Estimates for ideal, clean interfaces

| Compound | Theory | Remark | Work of separation [J/m2] |
|---|---|---|---|
| Ni₃Si(110) (Pm-3m) covered by CuS₂(110) (Pa-3) | estimated r²SCAN+rVV10 | - | 3.23 |
| Mo₂GaC(10-12) (P6₃/mmc) covered by Mo(110) (Im-3m) | estimated r²SCAN+rVV10 | - | 4.55 |
| I-42d ZnSnSb2(110) on P-3m1 TiS2(0001) | estimated r²SCAN+rVV10 | - | 0.35 |
| La₂O₂Te(103) (I4/mmm) covered by KTbS₂(10-14) (R-3m) | estimated r²SCAN+rVV10 | - | 1.06 |
| K₂HgO₂(001) (I4/mmm) covered by VRh₃(100) (Pm-3m) | estimated r²SCAN+rVV10 | this method failed a lab check: work of separation | 0.64 |
| Cs₂SnCl₆(110) (Fm-3m) covered by Ba₂HfS₄(001) (I4/mmm) | estimated r²SCAN+rVV10 | - | 0.22 |
| Ba₂ZnSb₂(010) (Ibam) covered by CoSi(100) (P2₁3) | estimated r²SCAN+rVV10 | this method failed a lab check: work of separation | 1.15 |
| W(110) (Im-3m) covered by Pd₃S(001) (Cmcm) | estimated r²SCAN+rVV10 | - | 3.9 |
| Y₂C(0001) (R-3m) covered by LaMg(111) (Pm-3m) | estimated r²SCAN+rVV10 | - | 1.66 |
| FeP₂(010) (Pnnm) covered by GeSb₂Te₄(0001) (R-3m) | estimated r²SCAN+rVV10 | - | 0.39 |
| Fm-3m TbTe(100) on Im-3m Na(100) | estimated r²SCAN+rVV10 | - | 0.59 |
| Pm-3m VTc(100) on F-43m InSb(100) | estimated r²SCAN+rVV10 | this method failed a lab check: work of separation | 3 |
| LiF(100) (Fm-3m) covered by LaSF(001) (P4/nmm) | estimated r²SCAN+rVV10 | - | 0.25 |
| Pnma Ir2Si(100) on Fd-3m PrPt2(100) | estimated r²SCAN+rVV10 | - | 4.18 |
| LaSeF(10-12) (P6₃/mmc) covered by Sb₂Te₂Se(0001) (R-3m) | estimated r²SCAN+rVV10 | - | 0.4 |
| NbGa₃(101) (I4/mmm) covered by TaO₂(101) (P4₂/mnm) | estimated r²SCAN+rVV10 | - | 2.33 |
| I-42d ZnSnSb2(100) on P63mc BeO(11-20) | estimated r²SCAN+rVV10 | - | 0.23 |
| MgO₂H₂(0001) (P-3m1) covered by Cu₂O(111) (Pn-3m) | estimated r²SCAN+rVV10 | - | 0.42 |
| P42/mnm CrO2(100) on Fdd2 Au2O3(010) | estimated r²SCAN+rVV10 | this method failed a lab check: work of separation | 1.48 |
| TiAl₃(001) (I4/mmm) covered by CoSi₂(111) (Fm-3m) | estimated r²SCAN+rVV10 | - | 3.38 |
| Fm-3m NiSi2(111) on I-42d CuAlSe2(101) | estimated r²SCAN+rVV10 | this method failed a lab check: work of separation | 1.1 |
| PtO₂(010) (Pnnm) covered by TaRuSb(110) (F-43m) | estimated r²SCAN+rVV10 | - | 4.3 |
| SrPd₅(11-21) (P6/mmm) covered by ScPt(111) (Pm-3m) | estimated r²SCAN+rVV10 | - | 3.07 |
| Bi₂Te₂Se(0001) (R-3m) covered by Hf₃Te₂(001) (I4/mmm) | estimated r²SCAN+rVV10 | this method failed a lab check: work of separation | 0.32 |
| P-6m2 MoP(10-10) on Pbam Ru5Si3(010) | estimated r²SCAN+rVV10 | - | 3.39 |
| Pd₇Se₄(010) (P2₁2₁2) covered by SrSn(010) (Cmcm) | estimated r²SCAN+rVV10 | - | 1.92 |
| P63/mmc Ti2AlN(0001) on Cccm SrGa2Te4(010) | estimated r²SCAN+rVV10 | this method failed a lab check: work of separation | 1.83 |
| NbRu(101) (P4/mmm) covered by PaN(100) (Fm-3m) | estimated r²SCAN+rVV10 | - | 3.28 |
| Ga(010) on NiSi(210) (MnP structure) | estimated r²SCAN+rVV10 | this method has passed no lab check, and failed one on pairs that react | 2.25 |
| LaRh₂(110) (Fd-3m) covered by Ru₂Si(010) (Pnma) | estimated r²SCAN+rVV10 | - | 3.98 |
| Ag(001) on Sr-ended SrZrO3(010) (orthorhombic perovskite structure) | estimated r²SCAN+rVV10 | this method failed a lab check: a work of adhesion's change between two substrates | 0.8 |
| MnPt(101) (P4/mmm) covered by NbIr(101) (P4/mmm) | estimated r²SCAN+rVV10 | - | 4.4 |